# Learned estimates of DFT results for possibly hypothetical materials

Q: What does ML-r2SCAN give for TiMo2Te6 (space group C2/m)?
A: The absorption cross section per unit volume of a small sphere in water from 700 to 1350 nm is 4.93 μm²/μm³.

Task: estimate the ML-r2SCAN result for Nb2Zn2Ir3Rh2 (space group P-1).
Answer: absorption cross section per unit volume of a small sphere in water from 700 to 1350 nm 3.58 μm²/μm³

Q: What does ML-r2SCAN give for Eu2Si (space group Pnma)?
A: The absorption cross section per unit volume of a small sphere in water from 700 to 1350 nm is 5.07 μm²/μm³.

Q: What does ML-r2SCAN give for Y4PdZn2Al (space group R-3m)?
A: The absorption cross section per unit volume of a small sphere in water from 700 to 1350 nm is 7.34 μm²/μm³.

Task: estimate the ML-r2SCAN result for Y14AgSn (space group P4/mmm).
Answer: absorption cross section per unit volume of a small sphere in water from 700 to 1350 nm 5.74 μm²/μm³

Q: What does ML-r2SCAN give for Sr2CaPd4Sb3 (space group P-4m2)?
A: The absorption cross section per unit volume of a small sphere in water from 700 to 1350 nm is 9.1 μm²/μm³.

Q: What does ML-r2SCAN give for ZrNb2Ru (space group Immm)?
A: The absorption cross section per unit volume of a small sphere in water from 700 to 1350 nm is 3.53 μm²/μm³.

Task: estimate the ML-r2SCAN result for Sr2Mg3Rh2 (space group C2/m).
Answer: absorption cross section per unit volume of a small sphere in water from 700 to 1350 nm 6.47 μm²/μm³

Q: What does ML-r2SCAN give for CaZrTi (space group P4/nmm)?
A: The absorption cross section per unit volume of a small sphere in water from 700 to 1350 nm is 4.67 μm²/μm³.

Task: estimate the ML-r2SCAN result for La5In2Sn5 (space group C2/m).
Answer: absorption cross section per unit volume of a small sphere in water from 700 to 1350 nm 5.13 μm²/μm³

Q: What does ML-r2SCAN give for LaIr2SnGe (space group P4/nmm)?
A: The absorption cross section per unit volume of a small sphere in water from 700 to 1350 nm is 6.04 μm²/μm³.

Q: What does ML-r2SCAN give for YIr6Si4 (space group P-6m2)?
A: The absorption cross section per unit volume of a small sphere in water from 700 to 1350 nm is 4.34 μm²/μm³.

Task: estimate the ML-r2SCAN result for Y2Sb3InAl4 (space group P-4m2).
Answer: absorption cross section per unit volume of a small sphere in water from 700 to 1350 nm 4.29 μm²/μm³

Q: What does ML-r2SCAN give for Ag5PdZn4 (space group P4/mmm)?
A: The absorption cross section per unit volume of a small sphere in water from 700 to 1350 nm is 1.23 μm²/μm³.

Q: What does ML-r2SCAN give for Cu5Au6Si (space group Immm)?
A: The absorption cross section per unit volume of a small sphere in water from 700 to 1350 nm is 2.05 μm²/μm³.

Q: What does ML-r2SCAN+rVV10 give for Ba4Ir (space group Cmce)?
A: The absorption cross section per unit volume of a small sphere in water from 700 to 1350 nm is 10.3 μm²/μm³.

Q: What does ML-r2SCAN give for YInAu4Ag2 (space group R-3m)?
A: The absorption cross section per unit volume of a small sphere in water from 700 to 1350 nm is 3.05 μm²/μm³.

Q: What does ML-r2SCAN give for YPd3Mo4 (space group P4/mmm)?
A: The absorption cross section per unit volume of a small sphere in water from 700 to 1350 nm is 3.53 μm²/μm³.

Task: estimate the ML-r2SCAN result for Zn3Pt2Au (space group Cmmm).
Answer: absorption cross section per unit volume of a small sphere in water from 700 to 1350 nm 3.84 μm²/μm³

Task: estimate the ML-r2SCAN result for Al2V6Cr3In (space group P-6m2).
Answer: absorption cross section per unit volume of a small sphere in water from 700 to 1350 nm 3.97 μm²/μm³

Q: What does ML-r2SCAN give for CaPdCu4 (space group F-43m)?
A: The absorption cross section per unit volume of a small sphere in water from 700 to 1350 nm is 4.59 μm²/μm³.

Q: What does ML-r2SCAN+rVV10 give for MnSnTe4 (space group P2/m)?
A: The absorption cross section per unit volume of a small sphere in water from 700 to 1350 nm is 6.90 μm²/μm³.

Task: estimate the ML-r2SCAN result for La10Mg2GaRu6 (space group Im-3m).
Answer: absorption cross section per unit volume of a small sphere in water from 700 to 1350 nm 4.77 μm²/μm³

Q: What does ML-r2SCAN give for Ba4Sr5Cr6 (space group I-4m2)?
A: The absorption cross section per unit volume of a small sphere in water from 700 to 1350 nm is 8.29 μm²/μm³.